Surrogate-model predictions

{"formula": "4H-SiC", "case": "Sc_C substitutional defect and the Mn_i defect side by side", "xc": "estimated HSE06", "binding energy at E_F = the conduction band's bottom [eV]": 0.72}